ML estimates for possibly hypothetical materials (not simulated directly)

1. BiInS2 (space group R3m, no. 160): ML-r2SCAN+rVV10 average electron effective mass 0.3 m_0
2. GaCuF4 (space group C2/c): ML-r2SCAN+rVV10 average electron effective mass 0.6 m_0
3. HgMg2ZnSe4 (space group Cmcm): ML-r2SCAN+rVV10 average electron effective mass 0.17 m_0
4. YbNbO4 (space group P2/c): ML-r²SCAN average electron effective mass 33 m_0
5. Cs2LiU2AgCl12 (space group P-4m2, no. 115): ML-r2SCAN+U+rVV10 average electron effective mass 22 m_0
6. Bi2Ga4Se9 (space group P21/m, no. 11): ML-r2SCAN, over all directions average electron effective mass 0.4 m_0
7. BaV2O5(OH) (space group Pm, no. 6): ML-r2SCAN+U average electron effective mass 5 m_0
8. Sc2SnO5 (space group C2/c): ML-r2SCAN+rVV10 average electron effective mass 0.6 m_0
9. C7H7NO6Sr (space group P-1, no. 2): ML-r²SCAN average electron effective mass 7 m_0
10. MgSn(LuO3)2 (space group R-3): ML-HSE06 with spin-orbit coupling where it matters, over all directions average electron effective mass 0.4 m_0
11. RaLa2Te4 (space group I-42d, no. 122): ML-r2SCAN+rVV10 average electron effective mass 0.6 m_0
12. Ca2InNbN4 (space group Pmn21): ML-r²SCAN average electron effective mass 0.6 m_0
13. TlTaN10 (space group P-1, no. 2): ML-r2SCAN+rVV10 average electron effective mass 2.3 m_0
14. Te11H24ClNO2 (space group P-1): ML-r2SCAN+rVV10 average electron effective mass 0.7 m_0
15. Sr3La(BO3)3 (space group R-3): ML-r²SCAN average electron effective mass 2.6 m_0
16. PuHIBr (space group R3m, no. 160): ML-r2SCAN+rVV10 average electron effective mass 19 m_0